These calculated values have been blurred a little, so none is exact.

We consider the Hf_Y-Zr_Y complex in bixbyite Y2O3, for which the approximate PBE0 pairing energy (Hf_Y^+ + Zr_Y^+ -> (Hf_Y–Zr_Y)^2+, positive if bound) is -0.5 eV.
We report the approximate PBE0 pairing energy (F_O^0 + v_La^3- -> (F_O–v_La)^3-, positive if bound) for the F_O-v_La complex in hexagonal La2O3 (remark: F_O–v_La can rearrange into a lower defect; a level of F_O(0) may be missing) as 0.8 eV.
In this work, the pairing energy (Zr_Hf^0 + Cu_i^2+ -> (Zr_Hf–Cu_i)^2+, positive if bound) for the Zr_Hf-Cu_i complex in monoclinic HfO2 (P2_1/c, #14) at the approximate HSE06 level is about -0.1 eV.
Our approximate r²SCAN estimate of the pairing energy (B_Si^- + Ge_Si^0 -> (B_Si–Ge_Si)^-, positive if bound) for the B_Si-Ge_Si complex in β-Si3N4 is about 0.14 eV.
Next is the Ga_Zn-Sn_Ga complex in InGaZnO4 (P2/m, #10, an ordered alloy), where approximate r²SCAN puts the pairing energy (Ga_Zn^+ + Sn_Ga^+ -> (Ga_Zn–Sn_Ga)^2+, positive if bound) at -0.51 eV.
In the case of the Sn_In-v_In complex in zinc blende InP (F-43m, #216) (remark: Sn_In–v_In(+1) can rearrange into a lower defect; Sn_In–v_In can rearrange into a lower defect; v_In(0) can rearrange into a lower defect; the host may rearrange around v_In(0); v_In can rearrange into a lower defect), the pairing energy (Sn_In^+ + v_In^0 -> (Sn_In–v_In)^+, positive if bound) from approximate r²SCAN is about 0.33 eV.
